(11-21) SrMnSb2 surface (P63/mmc)
functional: ML-r2SCAN
electron work function: 3.8 eV

(010) V5Ge4 surface (Pnma)
functional: ML-r2SCAN
electron work function: 4.8 eV

CoRu3Ga4 (P4/mmm), (110) surface
functional: ML-r2SCAN
electron work function: 4.8 eV

(001) BaSr14Ca surface (P4/mmm)
functional: ML-r2SCAN
electron work function: 2.5 eV

(30-32) SrCu3S3 surface (P-62m)
functional: ML-PBEsol
electron work function: 4.6 eV

(100) W2NiBe2 surface (Immm)
functional: ML-r2SCAN
electron work function: 4.7 eV

(010) Nb4GeMg2 surface (Cmmm)
functional: ML-r2SCAN
electron work function: 3.5 eV

RuIr2Zn9 (P63/mmc), (10-10) surface
functional: ML-r2SCAN
electron work function: 4.4 eV

Sr5Ni6Ag4Sn10 (Fddd), (001) surface
functional: ML-r2SCAN
electron work function: 3.7 eV

(111) Ca3Pt4As4 surface (Pmmm)
functional: ML-r2SCAN
electron work function: 4.0 eV

(001) Zr4TiAl3 surface (Pmma)
functional: ML-r2SCAN
electron work function: 4.1 eV

(11-20) hexagonal Laves phase TaCr2 surface
functional: ML-r2SCAN
electron work function: 4.3 eV

Gd4CoI5 (P-1), (11-1) surface
functional: ML-r2SCAN+rVV10
electron work function: 3.5 eV

Ti3RuIr2 (P4/mmm), (001) surface
functional: ML-r2SCAN
electron work function: 4.1 eV

(201) Ti2TaSe6 surface (C2/m)
functional: ML-r2SCAN+rVV10
electron work function: 5.2 eV

(103) LaNi2Ga2 surface (I4/mmm)
functional: ML-r2SCAN
electron work function: 3.7 eV